Learned estimates of DFT results for known or invented materials (not simulated directly).

| compound | symmetry | case | method | remark | defect formation energy at the valence band maximum (q = +1) [eV] |
|---|---|---|---|---|---|
| Ca₃BN₃ | #123 | B vacancy, defect formation energy minimized over growth conditions | ML-r2SCAN with HSE06 band edges | further charges may be stable | 1.60 |
| CuBSe₂ | #33 | Mg-on-Cu substitution, defect formation energy minimized over growth conditions | ML-r2SCAN with HSE06 band edges | further charges may be stable | 0.72 |
| Cs₃Li₃Lu₂P₄ | #1 | H in an interstitial position, defect formation energy minimized over growth conditions | ML-r2SCAN+rVV10 with HSE06 band edges | further charges may be stable | 0.12 |
| Cd₄Te₃Se | #215 | Er-on-Cd substitution, defect formation energy minimized over growth conditions | ML-r2SCAN+rVV10 with HSE06 band edges | further charges may be stable | 0.25 |
| CsCr₃Te₃ | #176 | F-on-Te substitution, defect formation energy minimized over growth conditions | ML-r2SCAN+rVV10 with HSE06 band edges | further charges may be stable | 1.11 |
| SnSe | #62 | Ni-on-Sn substitution, defect formation energy minimized over growth conditions | ML-r2SCAN+rVV10 with HSE06 band edges | further charges may be stable | 1.63 |
| CuAl3As2Se2 | P-4m2 | Si on Al's site, in the growth that favours it most | ML-r2SCAN with HSE06 band edges | further charges may be stable | -0.16 |
| C₈H₁₃I₂NO | #4 | H-on-O antisite, defect formation energy minimized over growth conditions | ML-r2SCAN with HSE06 band edges | further charges may be stable | 0.85 |
| Lu₅GaS₉ | #2 | Ni-on-Ga substitution, defect formation energy minimized over growth conditions | ML-r2SCAN with HSE06 band edges | further charges may be stable | 1.02 |
| Na4MgS5 | F-43m | F on S's site, in the growth that favours it most | ML-r2SCAN+rVV10 with HSE06 band edges | further charges may be stable | 0.82 |
| CdP₂ | #96 | Zr-on-P substitution, defect formation energy minimized over growth conditions | ML-r2SCAN with HSE06 band edges | further charges may be stable | 2.58 |
| Al₆TeO₁₂ | #148 | F-on-O substitution, defect formation energy minimized over growth conditions | ML-r2SCAN with HSE06 band edges | further charges may be stable | -1.87 |